Estimated by a model fitted to DFT

{"compound": "3C-SiC", "system": "Pt at a site normally held by Si next to an extra Be atom between lattice sites", "method": "ML-predicted HSE06", "remark": "shallow levels aren't counted", "CBM-referenced depth of ε(+2/+1) [eV]": 2.16}
{"compound": "bixbyite In2O3", "system": "interstitial N beside Mo substituting for In", "method": "estimated HSE06", "remark": "shallow levels aren't counted", "transition level below conduction band (+4/+2) [eV]": 2.07}
{"compound": "wurtzite GaN", "system": "complex of Cl at a site normally held by N and one H atom in an interstitial position at nearest-neighbour separation", "method": "estimated HSE06", "remark": "shallow levels aren't counted", "transition level below conduction band (+3/+1) [eV]": 1.61}
{"compound": "diamond cubic Si", "system": "interstitial cobalt beside a C_i interstitial", "method": "estimated HSE06", "remark": "shallow levels aren't counted", "+1/0 thermodynamic level below the CBM [eV]": 0.61}